Properties predicted by machine learning for possibly hypothetical materials.

Within ML-r²SCAN, YNi3Zn2 (P6_3/mmc) is found to have a modulus of elasticity in shear of 54 GPa.
FrZn4P3 (P4/mmm) was studied in ML-HSEsol, where its ε_inf equals 8.4.
single-layer SnS supported on VTe2 was studied in ML-r²SCAN+rVV10, where its W_ad (unrelaxed) equals 0.35 J m-2.
InAs/MgSeTe (Te content 37.5%) grown on Al0.4375Ga0.5625As0.25Sb0.75(001) was studied in ML-HSE06 with spin–orbit coupling (remark: this method failed a lab check), where its conduction band offset ΔE_c (positive if lower in InAs) equals 1.42 eV.
Within ML-r²SCAN, a neutral vacant Sr site (Va_Sr) in Sr2ZnGe3 (Fmmm) (Sr-rich) is found to have a ΔE_f of 2.85 eV.
Within an ML model of a dielectric-dependent hybrid with spin–orbit coupling, PbZr0.25Ge0.75O3/LaScO3 grown on LaScO3(001) (remark: this method failed a lab check) is found to have a valence band offset ΔE_v (positive if lower in LaScO3) of 0.77 eV.
Within ML-r²SCAN+rVV10, a dilute Zr solute in Zn (R-3m) is found to have a ΔH_sol (elemental solute reference) of -0.28 eV.
Within ML-r²SCAN, the HoY2O4I (102) surface (P4/mmm) (from the bulk band edges) (remark: 4f levels left out) is found to have a VBM depth below vacuum of 5.31 eV.
Within ML-r²SCAN+rVV10 with HSE06 band edges, a S-on-Sb antisite defect (S_Sb) in La3SbS6 (Cmc2_1) (in the growth that favours it most) (remark: further charges may be stable) is found to have a midgap formation energy of 1.21 eV.
the ScPt (211) surface (Pm-3m) was studied in ML-r²SCAN, where its vacuum work function equals 3.43 eV.
Within ML-r²SCAN+rVV10 with HSE06 band edges, LaMg3(100) on top of CaHCl(001) (remark: this method failed a lab check) is found to have an electron injection barrier of 0.62 eV.
Pb0.77As0.23 glass was studied in ML-r²SCAN with HSE06's shift (remark: a learned potential made the glass; this method failed a lab check), where its estimated Tauc gap energy E_T equals 1.00 eV.
K2MgH2F2 (I4/mmm) (at 300 K) was studied in ML-r²SCAN, where its lattice thermal conductivity without isotope scattering equals 5.7 W/mK.
Ba2VN3 (Cmcm) was studied in ML-r²SCAN, where its modulus of elasticity in shear equals 34.2 GPa.
Within ML-r²SCAN+rVV10, Ti0.69Ge0.31Ox glass (remark: a learned potential made the glass) is found to have a formation energy of -2.79 eV/atom.
a Ba3V2O8(0001)/NaHF2(11-20) junction was studied in ML-r²SCAN+rVV10 with HSE06 band edges, where its valence band offset ΔE_v (positive if lower in NaHF2) equals 3.23 eV.